# Neural-network predictions for possibly hypothetical materials (not first-principles results)

ML-r2SCAN run on Sr5Pd2Ga (I4/mcm, No. 140) finished: largest principal plasma frequency = 2.0 eV
ML-r2SCAN run on Mg3Rh3Ge (R-3m) finished: largest principal plasma frequency = 4.1 eV
ML-r2SCAN run on MnFeSi2 (P2_1, No. 4) finished: largest principal plasma frequency = 2.1 eV
ML-r2SCAN run on Mg3Pd2Zn2 (Pbcm, No. 57) finished: largest principal plasma frequency = 6.0 eV
ML-r2SCAN run on Zr3InN (P4/mbm, No. 127) finished: largest principal plasma frequency = 2.6 eV
ML-r2SCAN run on La6Zn3In4Ga8Pd9 (R3m, No. 160) finished: largest principal plasma frequency = 3.8 eV
ML-r2SCAN run on Al3Ag2Cu3 (Immm, No. 71) finished: largest principal plasma frequency = 7.3 eV
ML-r2SCAN run on AlRh3Ga2 (P4/mmm, No. 123) finished: largest principal plasma frequency = 4.8 eV
ML-r2SCAN run on Ba3Zn4Ir2 (C2/m, No. 12) finished: largest principal plasma frequency = 3.4 eV
ML-r2SCAN run on TiAlS (P4/nmm, No. 129) finished: largest principal plasma frequency = 4.8 eV
ML-r2SCAN run on Sm2ScGa5Ir9 (C2/m) finished: largest principal plasma frequency = 4.2 eV
ML-r2SCAN run on Ca3Y2Pd4 (P-3m1, No. 164) finished: largest principal plasma frequency = 3.8 eV